Estimates from a network trained on simulations for materials that may not exist (not first-principles results)

SrPdZn2 (Cmcm) by ML-r2SCAN => plasmonic figure of merit −ε′/ε″ at 633 nm 1.08